Calculated results with some random noise added

rutile SnO2, gallium substituting for tin paired with niobium on the tin site by approximate HSE06 => +1/0 level relative to the VBM 0.8 eV
hexagonal La2O3, V_O-H_i complex by approximate HSE06 (remark: the atom fills the vacancy) => position of the +1/-2 level above the VBM 5.13 eV
Hf0.5Zr0.5O2 in hafnia's polar orthorhombic form, with Hf and Zr in alternate (001) planes, nearest-neighbour pair of W at a site normally held by Hf and the C-on-O substitution by approximate HSE06 (remark: the host may rearrange around C_O–W_Hf(+6); C_O–W_Hf(+6) may not be converged) => E_C − ε(+6/0) 3.09 eV
β-Si3N4 (P63/m), nearest-neighbour configuration of the Mg-on-Si substitution and Si substituting for N by approximate HSE06 => transition level above valence band (-2/-3) 4.62 eV
sapphire (Al2O3), vacancy on the Al site by approximate HSE06 (remark: v_Al can rearrange into a lower defect) => 0/-1 charge-state transition energy above the VBM 1.08 eV
GeO2, +1 state of the interstitial Li atom, rutile by approximate r2SCAN => long-range migration barrier (along [0 0 1]) 0.21 eV
HfO2 (Pca21), H_i defect with a vacancy left by a missing O atom as its nearest neighbour by approximate HSE06 => E_C − ε(-1/-3) -0.11 eV
4H-SiC, P substituting for Si paired with S on the C sublattice at nearest-neighbour distance by approximate HSE06 => neutral-state association energy 0.99 eV
Si (Fd-3m), Fe atom at an interstitial site [+1], diamond-cubic, unpaired electrons: 3 by approximate HSE06 (remark: The lowest form's or the saddle's largest moves, in the smaller cell and then in HSE06, add up to over 0.8 Å, so HSE06's value is less sure) => migration energy (in all three dimensions) 0.85 eV
monoclinic ZrO2, interstitial H beside Al in place of one Zr atom by approximate HSE06 => ε(+1/0) − E_V 0.59 eV
wurtzite GaN (P63mc), C on Ga's site next to F on N's site by approximate HSE06 => equilibrium binding energy at mid-gap 0.65 eV
α-quartz SiO2 (P3221), nearest-neighbour configuration of the F interstitial and C occupying one O site by approximate HSE06 (remark: C_O–F_i can rearrange into a lower defect; F_i can rearrange into a lower defect) => energy released by the reaction C_O(0) + F_i(0) → C_O–F_i(0) 4.27 eV
AlAs (F-43m), Sb atom at an interstitial site [+1], zinc-blende by approximate r2SCAN => activation energy for migration (in all three dimensions) 1.03 eV
β-Ga2O3 (C2/m), nearest-neighbor pair of a zirconium atom occupying a gallium site and nitrogen on the oxygen site by approximate HSE06 => position of the +1/0 level above the VBM 2.01 eV
C (Fd-3m), oxygen at a carbon site beside germanium substituting for carbon by approximate HSE06 => transition level above valence band (-1/-2) 4.6 eV
cubic Sc2O3 (Ia-3), Al on the Sc site next to Al in place of one Sc atom by approximate HSE06 => E_B (neutral) -0.44 eV
2H-WSe2 (P63/mmc), O on Se's site next to a vacancy of W by approximate HSE06 => Fermi-level-dependent binding energy at the conduction band's bottom 0.71 eV
diamond-cubic Ge (Fd-3m), Sb_Ge substitution paired with a missing Ge atom by approximate HSE06 => transition level above valence band (-2/-3) 0.42 eV
2H-MoS2 (P63/mmc), F_S-V_Mo pair by approximate HSE06 => binding energy (positive if they attract) (between neutral defects) 2.73 eV
crystalline InGaZnO4, with Ga and Zn ordered in rows, nearest-neighbour pair of a single Zn vacancy and the Zn monovacancy by approximate HSE06 (remark: v_Zn–v_Zn(0) can rearrange into a lower defect; v_Zn–v_Zn can rearrange into a lower defect; the host may rearrange around v_Zn(0)) => neutral complex dissociation energy 1.23 eV